Q: What does ML-r2SCAN give for Ti12Tl5C8 (P-6m2, hexagonal)?
A: The absorption of a small sphere in water (700 to 1350 nm) is 5.11 μm²/μm³.

Q: What does ML-r2SCAN give for Ta8Co8Cu7IrRh8 (Pnma, orthorhombic)?
A: The absorption of a small sphere in water (700 to 1350 nm) is 3.44 μm²/μm³.

Q: What does ML-r2SCAN give for NaLiCa3Cu3 (P-43m, cubic)?
A: The absorption of a small sphere in water (700 to 1350 nm) is 4.26 μm²/μm³.

Task: estimate the ML-r2SCAN result for Ti2ZnSnAs2Rh2 (R-3m, rhombohedral).
Answer: absorption of a small sphere in water (700 to 1350 nm) 4.74 μm²/μm³

Task: estimate the ML-r2SCAN result for SrAl4Ag7Pt (R3m, rhombohedral).
Answer: absorption of a small sphere in water (700 to 1350 nm) 3.59 μm²/μm³

Q: What does ML-r2SCAN give for Ta3Zn3N (Fd-3m)?
A: The absorption of a small sphere in water (700 to 1350 nm) is 5.11 μm²/μm³.

Q: What does ML-r2SCAN give for NiAg4Au4 (Cm, monoclinic)?
A: The absorption of a small sphere in water (700 to 1350 nm) is 3.41 μm²/μm³.

Q: What does ML-r2SCAN give for La4RhTi3 (Pmm2, orthorhombic)?
A: The absorption of a small sphere in water (700 to 1350 nm) is 3.93 μm²/μm³.

Task: estimate the ML-r2SCAN result for Sr2In3Ge5 (Ibam).
Answer: absorption of a small sphere in water (700 to 1350 nm) 4.52 μm²/μm³

Q: What does ML-r2SCAN give for Y9Mg2Ni6Ir16Au3 (I-4m2, tetragonal)?
A: The absorption of a small sphere in water (700 to 1350 nm) is 3.91 μm²/μm³.

Q: What does ML-r2SCAN give for CeCoIn5 (Cm, monoclinic)?
A: The absorption of a small sphere in water (700 to 1350 nm) is 4.06 μm²/μm³.

Task: estimate the ML-r2SCAN result for Al6Tl3V4Bi2Os9 (P4/mmm, tetragonal).
Answer: absorption of a small sphere in water (700 to 1350 nm) 3.96 μm²/μm³

Task: estimate the ML-r2SCAN+rVV10 result for In4AlBi3 (C2/m, monoclinic).
Answer: absorption of a small sphere in water (700 to 1350 nm) 1.95 μm²/μm³

Q: What does ML-r2SCAN give for Ni2Sn (Pnma, orthorhombic)?
A: The absorption of a small sphere in water (700 to 1350 nm) is 6.34 μm²/μm³.

Task: estimate the ML-r2SCAN result for Ba2PdAs3 (P6/mmm, hexagonal).
Answer: absorption of a small sphere in water (700 to 1350 nm) 5.85 μm²/μm³

Q: What does ML-r2SCAN give for YNi4B (P6/mmm)?
A: The absorption of a small sphere in water (700 to 1350 nm) is 4.15 μm²/μm³.

Q: What does ML-r2SCAN give for Sr3Pd2Sn7 (Cmmm, orthorhombic)?
A: The absorption of a small sphere in water (700 to 1350 nm) is 5.23 μm²/μm³.

Q: What does ML-r2SCAN give for Ta4Zn5 (I4/mmm, tetragonal)?
A: The absorption of a small sphere in water (700 to 1350 nm) is 5.67 μm²/μm³.

Q: What does ML-r2SCAN give for Pt3Cu2Mn (Cmmm, orthorhombic)?
A: The absorption of a small sphere in water (700 to 1350 nm) is 4.38 μm²/μm³.

Q: What does ML-r2SCAN give for La2ZrRh4Ge3 (P-4m2, tetragonal)?
A: The absorption of a small sphere in water (700 to 1350 nm) is 6.15 μm²/μm³.

Q: What does ML-r2SCAN give for BaZn2 (P63/mmc)?
A: The absorption of a small sphere in water (700 to 1350 nm) is 6.15 μm²/μm³.

Task: estimate the ML-r2SCAN result for Ca2Zn3InAl4 (P-4m2, tetragonal).
Answer: absorption of a small sphere in water (700 to 1350 nm) 6.13 μm²/μm³

Q: What does ML-r2SCAN give for SrYPt2Zn2 (P-3m1, trigonal)?
A: The absorption of a small sphere in water (700 to 1350 nm) is 6.44 μm²/μm³.

Task: estimate the ML-r2SCAN result for LaMgPd2 (Pmmn, orthorhombic).
Answer: absorption of a small sphere in water (700 to 1350 nm) 5.53 μm²/μm³

Q: What does ML-r2SCAN give for MgIn6Ga2 (C2/m, monoclinic)?
A: The absorption of a small sphere in water (700 to 1350 nm) is 1.04 μm²/μm³.

Task: estimate the ML-r2SCAN+rVV10 result for Mg2AlAs2 (P-3m1).
Answer: absorption of a small sphere in water (700 to 1350 nm) 5.62 μm²/μm³

Task: estimate the ML-r2SCAN result for Sc6AlAs2 (P-62m).
Answer: absorption of a small sphere in water (700 to 1350 nm) 5.02 μm²/μm³

Q: What does ML-r2SCAN give for Sr2Rh2Zn (C2/c)?
A: The absorption of a small sphere in water (700 to 1350 nm) is 6.07 μm²/μm³.

Task: estimate the ML-r2SCAN result for NiAl3 (Cmcm, orthorhombic).
Answer: absorption of a small sphere in water (700 to 1350 nm) 3.71 μm²/μm³

Task: estimate the ML-r2SCAN result for CaMgCuGa2 (Imm2, orthorhombic).
Answer: absorption of a small sphere in water (700 to 1350 nm) 6.96 μm²/μm³

Q: What does ML-r2SCAN give for ScCuS (Pnma, orthorhombic)?
A: The absorption of a small sphere in water (700 to 1350 nm) is 5.67 μm²/μm³.

Q: What does ML-r2SCAN+rVV10 give for Nb2PtS5 (Cmcm)?
A: The absorption of a small sphere in water (700 to 1350 nm) is 3.33 μm²/μm³.